Estimated by a model fitted to DFT

When the Ta2C(0001)/PrHg(111) interface is calculated with surrogate r²SCAN+rVV10, the work of separation is 2.8 J/m².
When the Ag(100)/tetragonal YSi2(101) interface is calculated with surrogate r²SCAN+rVV10, the work of separation is 1.9 J/m².
We ran surrogate r²SCAN+rVV10 on the MgSiN2(100)/RbTmS2(10-11) interface and found that its work of separation is 1 J/m².
We ran surrogate r²SCAN+rVV10 on the Ti3Al(0001)/LaCu2(0001) interface and found that its work of separation is 3.5 J/m².
We ran surrogate r²SCAN+rVV10 on P6/mmm VB2(10-11) on Fd-3m ZnGa2O4(110) (remark: this method failed a lab check: work of separation) and found that its work of separation is 1.5 J/m².
When the Cu2ZnSnSe4(001)/tetragonal BaTiO3(100) interface is calculated with surrogate r²SCAN+rVV10, the work of separation is 1.1 J/m².
When a Cr(110)/IrO2(101) stack is calculated with surrogate r²SCAN+rVV10 (remark: this method has passed no lab check, and failed one on pairs that react), the work of separation is 4.9 J/m².
When the hexagonal CdSe(11-20)/CaI2(0001) interface is calculated with surrogate r²SCAN+rVV10, the work of separation is 0.2 J/m².
We ran surrogate r²SCAN+rVV10 on P63/mmc Sm(0001) on Fm-3m Cs2SnCl6(100) (remark: this method failed a lab check: work of separation) and found that its work of separation is 0.4 J/m².
We ran surrogate r²SCAN+rVV10 on I41/amd Mo2N(100) on Fm-3m Ag(111) and found that its work of separation is 2.2 J/m².
When the CaF2(111)/AgScSe2(10-10) interface is calculated with surrogate r²SCAN+rVV10, the work of separation is 0.7 J/m².
We ran surrogate r²SCAN+rVV10 on I41/amd ScPO4(110) on Fdd2 PtF4(100) and found that its work of separation is 0.8 J/m².
When the PtCoO2(0001)/Pd4Se(110) interface is calculated with surrogate r²SCAN+rVV10, the work of separation is 4.6 J/m².
When Cmc21 Rb2Se3(110) on R-3m KHoS2(0001) is calculated with surrogate r²SCAN+rVV10, the work of separation is 0.5 J/m².
We ran surrogate r²SCAN+rVV10 on the ErMg(110)/La2BiO2(101) interface and found that its work of separation is 1.9 J/m².
When the Ru(10-10)/Te(10-10) interface is calculated with surrogate r²SCAN+rVV10 (remark: this method failed a lab check: work of separation), the work of separation is 2.8 J/m².